Surrogate-model predictions for materials that may not exist (not simulated directly):

[ML-HSE06] SiPH₄ (Pmn2₁): predicted VBM–CBM gap = 4.85 eV
[ML-r²SCAN] K₂LiTaO₄ (I4̄): electron effective mass = 0.58 m_0
[ML-r2SCAN+D3] amorphous As₃₇Ga₂₈S₃₅ (remark: a learned potential made the glass): formation energy = -0.35 eV/atom
[ML-r²SCAN] Mg₅ZrAg₄ (P3̄m1): shear modulus G = 27.7 GPa
[ML-r2SCAN with hybrid band edges] film of Ti₂Y₂O₇ on SiGe₃ (remark: a learned potential made the glass; this method failed a lab check): conduction band offset (CBO, barrier for electrons) = 1.52 eV
[an ML model of the study of a defect (r2SCAN, against HSE06's band edges)] Ge₃Si₁₃ (P1), In_{Ge} center (remark: further charges may be stable): defect formation energy (DFE) with E_F at the center of the band gap, under defect-favoring growth conditions = 1.11 eV
[ML-r2SCAN with HSE06 band edges] Ba₂CaWO₆ (I4/m), Li_{Ca} center (remark: further charges may be stable): charge-state transition level (0/-1) referenced to the VBM = 0.96 eV
[ML-r2SCAN+rVV10] Rb₂ZnTe₂ (P4₂/mcm): formation enthalpy = -1.00 eV/atom